Properties predicted by machine learning for known or invented materials (not first-principles results)

Q: What does ML-r2SCAN+rVV10 give for NaKPdS2 [Imm2]?
A: The effective hole mass is 1.56 m_0.

Q: What does ML-HSE06 + SOC give for Bi₂Ba₅O₂ [P4/mmm]?
A: The effective hole mass is 0.223 m_0.

Task: estimate the ML-r2SCAN+rVV10 result for AsRbCl₆ [C2].
Answer: effective hole mass 3.04 m_0

Q: What does ML-r2SCAN give for Ag6Ge4Si6P12S [I-43m]?
A: The effective hole mass is 0.80 m_0.

Task: estimate the ML-r2SCAN result for strontium hydroxychloride [Pnma].
Answer: effective hole mass 3.9 m_0

Q: What does ML-r2SCAN+rVV10, without spin-orbit coupling, averaged at 300 K, over all directions give for Sn15SiS32 [R-3m]?
A: The avg. m_h* is 1.49 m_0.

Q: What does ML-r2SCAN give for RuSr₂RbO₅ [Immm]?
A: The effective hole mass is 8.8 m_0.

Q: What does ML-r2SCAN+rVV10 give for WLiCsSe₄ [I4̄]?
A: The effective hole mass is 1.41 m_0.

Q: What does ML-r2SCAN+rVV10 give for NaLiSi10O21 [P-1]?
A: The effective hole mass is 11.5 m_0.

Task: estimate the ML-r2SCAN result for Aurivillius-phase strontium bismuth titanate [Cmc2₁].
Answer: effective hole mass 4.4 m_0

Task: estimate the ML-r2SCAN+U result for Fe₃O₇As [R3m].
Answer: effective hole mass 3.3 m_0

Q: What does ML-r2SCAN give for Ga₂Mn₅AcF₁₉ [P1]?
A: The effective hole mass is 24.2 m_0.